At the ML-r2SCAN+U shifted to the HSE06 gap level, trigonal Ca₃Fe₂WO₉ in P3̄m1, #164 shows a birefringence at 589 nm of 0.016.
According to ML-r2SCAN shifted to the HSE06 gap, LiSr5GdMg5O12 in P21/m has a birefringence at 589 nm of 0.017.
According to ML-r2SCAN+U shifted to the HSE06 gap, CoZrAsO6 in P42nm has a birefringence at 589 nm of 0.12.
According to ML-r2SCAN shifted to the HSE06 gap, trigonal CsEu(SO₄)₂ in P3̄, #147 has a birefringence at 589 nm of 0.05.
According to ML-r2SCAN+rVV10 shifted to the HSE06 gap, Al2UBr4F2 in C2/m has a birefringence at 589 nm of 0.3.
According to ML-r2SCAN+rVV10 shifted to the HSE06 gap, monoclinic Y₄SnSe₇ in Pc, #7 has a birefringence at 589 nm of 0.4.
According to ML-r2SCAN shifted to the HSE06 gap+SOC, Ba4Na2Tl3Sb3O11 in C2/c has a birefringence at 589 nm of 0.14.
At the ML-r2SCAN shifted to the HSE06 gap level, triclinic LiPbP₃O₉ in P1̄, #2 shows a birefringence at 589 nm of 0.03.
According to ML-r2SCAN+rVV10 shifted to the HSE06 gap, triclinic KNaNpF₆ in P1, #1 has a birefringence at 589 nm of 0.024.
According to ML-r2SCAN+rVV10 shifted to the HSE06 gap, monoclinic Rb₄Zr₂Pt₂Br₉Cl₅ in P2₁, #4 has a birefringence at 589 nm of 0.13.
According to ML-r2SCAN shifted to the HSE06 gap, monoclinic CsNaLi₆Si₂O₈ in C2/m, #12 has a birefringence at 589 nm of 0.014.
At the ML-r2SCAN+rVV10 shifted to the HSE06 gap level, monoclinic Si₆H₁₆AuBF₄N₄ in C2/c, #15 shows a birefringence at 589 nm of 0.06.
According to ML-r2SCAN shifted to the HSE06 gap, Sr2OF2 in I4/mmm has a birefringence at 589 nm of 0.04.
At the ML-r2SCAN+U shifted to the HSE06 gap level, orthorhombic Ni₂Mo₃O₁₂ in Pbcn, #60 shows a birefringence at 589 nm of 0.05.
According to ML-r2SCAN+rVV10 shifted to the HSE06 gap, orthorhombic HfSn₂SbSe₆ in Pbam, #55 has a birefringence at 589 nm of 0.7.
At the ML-r2SCAN+rVV10 shifted to the HSE06 gap level, LaGdH2Cl4 in P-6m2 shows a birefringence at 589 nm of 0.09.
At the ML-r2SCAN+rVV10 shifted to the HSE06 gap level, Si6H8CuIN2 in P21/c shows a birefringence at 589 nm of 0.15.
According to ML-r2SCAN shifted to the HSE06 gap, triclinic Al₃O₄(OH) in P1, #1 has a birefringence at 589 nm of 0.014.
According to ML-r2SCAN+rVV10 shifted to the HSE06 gap, rhombohedral Rb₄La₃ErS₈ in R3̄m, #166 has a birefringence at 589 nm of 0.13.
According to ML-r2SCAN shifted to the HSE06 gap, Ag2LuF8 in P-1 has a birefringence at 589 nm of 1.4.
At the ML-r2SCAN shifted to the HSE06 gap level, hexagonal CsNpS₂(CS₃) in P6₃/mmc, #194 shows a birefringence at 589 nm of 0.4.
According to ML-r2SCAN+rVV10 shifted to the HSE06 gap, C15H12Cl2N2 in P-1 has a birefringence at 589 nm of 0.5.
At the ML-r2SCAN shifted to the HSE06 gap level, monoclinic Na₈Cu₅O₁₀ in Cm, #8 shows a birefringence at 589 nm of 1.3.
According to ML-r2SCAN+rVV10 shifted to the HSE06 gap, C16H24Se2P2 in P-1 has a birefringence at 589 nm of 0.3.
According to ML-r2SCAN+rVV10 shifted to the HSE06 gap, Bi3PSe3 in P21/m has a birefringence at 589 nm of 1.0.
According to ML-r2SCAN+U shifted to the HSE06 gap, trigonal CaFeWO₆ in P3̄1c, #163 has a birefringence at 589 nm of 0.9.
According to ML-r2SCAN shifted to the HSE06 gap, hexagonal CdMo₄S₈ in P6₃/mmc, #194 has a birefringence at 589 nm of 0.8.
At the ML-r2SCAN shifted to the HSE06 gap level, rhombohedral LiAlSiCl₆ in R3̄, #148 shows a birefringence at 589 nm of 0.016.
According to ML-r2SCAN+rVV10 shifted to the HSE06 gap, Ag2SiO3 in C2/c has a birefringence at 589 nm of 0.06.
At the ML-r2SCAN+U shifted to the HSE06 gap level, monoclinic Mg₆VCd₂ClO₁₀ in C2/m, #12 shows a birefringence at 589 nm of 0.09.
At the ML-r2SCAN shifted to the HSE06 gap level, orthorhombic Ba₂Pb₂FeCu₃O₈ in P222₁, #17 shows a birefringence at 589 nm of 0.24.
According to ML-r2SCAN+U shifted to the HSE06 gap, LaIO4 in P21/c has a birefringence at 589 nm of 0.12.